Estimates, from a fitted model

Columns: ML-estimated band-gap energy [electronvolts]; ML-estimated compression modulus [GPa]; ML-estimated modulus of elasticity [gigapascals]; ML-estimated fusion temperature [K]
HfSSe, 1.5 37 62 1700
CdAgP, 0.51 79 81 1000
CdBiS2F, 1.4 57 64 1100
KTeSe2, 1.3 18 25.9 680
Zn6YSi6Sb4As9, 1.2 70 92 1200
Na4.75Cs0.25ReO6, 2.6 57 83 1200
Mo0.3Te0.7 [No. 225], 0.68 37 66 1400
Ge0.9Si0.1S, 1.8 32 47.3 850
AuSmSeS, 1.8 54 54 1400
OsCa3Cl2O5, 1.4 62 72 1400
Sr4Ge2Te9, 0.77 28 32.6 1200
Ge0.98Gd0.02S2, 3.4 22 35.9 1100
MgSrSiSe4, 3.2 39 51 1300
Ti0.8Pb0.2Se2, 0.10 41 54 1300
LiCaSbS3 [No. 55], 2.1 39 57 1100
BiScLu2O6, 3.1 140 167 2000
Mg1.7Cd0.3Si, 0.68 56 103 1200
ZnGe0.5C0.5N2, 3.7 110 125 1400
FeSbHoO4Cl, 2.0 73 89 1500
Nd3OsO7, 1.3 140 180 2100
FeNbSr2O6 [No. 87], 2.1 170 188 2100
Zn0.9Cr0.1O [P63mc], 3.3 140 117 2000
AgCsS2Zn, 3.1 27 35.3 1200
S16AgBi0.2As0.8F6, 1.9 14 17.5 490
TlAg0.2Na0.8Se2, 1.3 25 30.4 780
Sr0.97Ca0.03F2 [No. 19], 10.8 69 84 1600
TeCrO5, 2.0 79 151 1300
Mo2SeBr2, 1.6 25 32.4 970
B2HgTe4, 1.3 34 46.1 880
CuGa0.28B0.72O2, 2.7 140 132 1300
GaAs0.7N0.3 [No. 186], 1.0 100 132 1400
In2Fe0.75Mg0.25S4, 1.5 62 63 1300